{"compound": "ordered Ba0.5Sr0.5", "space_group": "P-6m2", "method": "ML-r2SCAN", "colour CIELAB (L*)": 79}
{"compound": "ZrAu3Al2", "space_group": "P6_3/mmc", "method": "ML-r2SCAN", "colour CIELAB (L*)": 78}
{"compound": "PdAg2Au4", "space_group": "Cmmm", "method": "ML-r2SCAN", "colour CIELAB (L*)": 84}
{"compound": "ScIn4Cd", "space_group": "Imm2", "method": "ML-r2SCAN", "colour CIELAB (L*)": 88}
{"compound": "Sc5In2FeCu2", "space_group": "P4/mmm", "method": "ML-r2SCAN", "colour CIELAB (L*)": 74}
{"compound": "Sc16AlIn3Cu8Ir4", "space_group": "P-1", "method": "ML-r2SCAN", "colour CIELAB (L*)": 73}
{"compound": "Zn2CuAl3", "space_group": "R-3m", "method": "ML-r2SCAN", "colour CIELAB (L*)": 92}
{"compound": "Sc2Ti3", "space_group": "Cmcm", "method": "ML-r2SCAN", "colour CIELAB (L*)": 79}
{"compound": "YAlZn3", "space_group": "Cmcm", "method": "ML-r2SCAN", "colour CIELAB (L*)": 76}
{"compound": "CaIr4As2", "space_group": "P4_2/mnm", "method": "ML-r2SCAN", "colour CIELAB (L*)": 79}
{"compound": "Ga3MoPt2", "space_group": "P4/mmm", "method": "ML-r2SCAN", "colour CIELAB (L*)": 79}
{"compound": "YZr3Ni4", "space_group": "R-3m", "method": "ML-r2SCAN", "colour CIELAB (L*)": 74}